Predictions of a model fitted to DFT (not simulated directly).

ML-HSE06 run on COF₂ (Cmcm) finished: estimated band gap = 8.8 eV
ML-r2SCAN+rVV10 run on amorphous 90.1ZrO₂·9.9Bi₂O₃ (remark: a learned potential made the glass) finished: Young's modulus = 118 GPa
ML-GW (G₀W₀@r2SCAN) run on Rb15Sc3Tl7B7O26 (P213) finished: estimated band gap = 4.5 eV
ML-r2SCAN run on CaIr₃Ga₄ (P4/mmm) finished: formation energy = -0.6 eV per atom
ML-r2SCAN+rVV10 run on Sr(111) on AlF3(01−12) (rhombohedral trifluoride structure) (remark: this method failed a lab check) finished: work of separation = 1.2 J/m²
ML-r2SCAN+rVV10 and HSE06 run on Mg3Si3Se3SO14 (P3m1) finished: static dielectric constant = 6.0
ML-RPBE run on Ca₃Ir (Pnma), (101) surface finished: adsorption energy of O by RPBE = -1.9 eV
ML-r2SCAN+U and HSE06 run on Pb2Ni(PO4)2 (Pccn) finished: electronic permittivity = 3.5
ML-r2SCAN run on largely disordered La3Cu on amorphous HfSiO4 (remark: a learned potential made the glass) finished: unrelaxed work of separation = 3.2 J/m²
ML-r2SCAN with hybrid band edges run on amorphous Sr0.5Ti0.5Se0.91N0.39 on GaN (remark: a learned potential made the glass; this method failed a lab check) finished: electron barrier = 0.9 eV
ML-r2SCAN on a learned potential's paths run on Er₃Tm₅O₁₂ (Ia3̄d), erbium hopping between interstitial positions, ion charge: 3, path: the easiest finished: migration barrier = 1.8 eV
ML-r2SCAN+rVV10 with HSE06 band edges run on ML InSe on a Fe(110) electrode (remark: this method failed a lab check) finished: electron barrier = 0.7 eV
ML-r2SCAN+D3 run on a-Ga₃₄Te₃₉Se₂₇ (remark: a learned potential made the glass) finished: estimated gap without tail states = 1.4 eV
ML-DD-RSH-CAM run on thortveitite-type indium disilicate, phosphorus-for-silicon substitution (PSi) (remark: further charges may be stable) finished: transition level above valence band (+1/0) = 6.5 eV
ML-r2SCAN run on Hf₃Mg₇NiGe₂O₁₈ (Cm) finished: static dielectric constant = 13
ML-r2SCAN+rVV10 with HSE06 band edges run on ML PtSe₂ on an Al(110) electrode (remark: this method failed a lab check) finished: electron barrier = 0.9 eV
ML-r2SCAN+rVV10 with HSE06 band edges run on R3̄ ZnGeO₃(0001)/Fm3̄m Mg₂Si(111) finished: valence offset (film less substrate) = -4.1 eV
ML-r2SCAN+rVV10 with HSE06 band edges run on Im3̄m Nb(110)/P3̄m1 CaMg₂N₂(101̄1) contact (remark: this method failed a lab check) finished: electron barrier = 1.4 eV
ML-r2SCAN+rVV10 run on YHfZr₂P₄ (P2/m), (111) surface finished: work function = 3.6 eV
ML-r2SCAN+rVV10 with HSE06 band edges run on P-6m2 MoP(0001) on P63mc GaN(11-20) (remark: this method failed a lab check) finished: electron barrier = 0.9 eV
ML-RPBE run on K₂LaBeH₃C₁₅ (P2₁), (100) surface finished: adsorption energy of H by RPBE = 0.2 eV
ML-r2SCAN run on amorphous Ga86Ti14 oxide (remark: a learned potential made the glass) finished: estimated gap with tail states = 3.2 eV
ML-HSE06+SOC run on Zn₀.₈₇₅Mg₀.₁₂₅Se₀.₉₃₇₅Te₀.₀₆₂₅/AlₓIn₁₋ₓP (x = 0.75) heterojunction, coherently strained to (001)-oriented GaP (remark: this method failed a lab check) finished: hole barrier from the first layer into the second = 0.1 eV
ML-r2SCAN+rVV10 run on zinc tungstate (ZnWO₄) (I4₁/amd) finished: formation energy = -2.0 eV per atom
ML-HSE06 run on BaMg₂(VO₄)₂ (R3̄) finished: estimated band gap = 5.3 eV
ML-r2SCAN run on NiPt₅Zn₂ (Pbam) finished: plasma frequency = 4.5 eV
ML-r2SCAN+rVV10 run on amorphous Ta66Te34 oxide (remark: a learned potential made the glass) finished: formation energy = -2.4 eV/atom
ML-r2SCAN+rVV10 run on ZrSe bilayer (remark: this method failed a lab check) finished: work of separation = 0.48 J/m²
ML-r2SCAN+rVV10 with HSE06 band edges run on R-3m RbLaS2(10-14) on P63mc PbI2(0001) finished: valence offset (film less substrate) = 1.3 eV
ML-r2SCAN run on La₅Si₂ (C2/c) finished: formation energy = -0.5 eV per atom
ML-r2SCAN+rVV10 run on Fm3̄m LiF(100)/I4/mmm NbGa₃(112) stack (remark: this method failed a lab check) finished: work of separation = 0.4 J/m²
ML-r2SCAN run on LiU (Fd3̄m), (100) surface finished: work function = 3.0 eV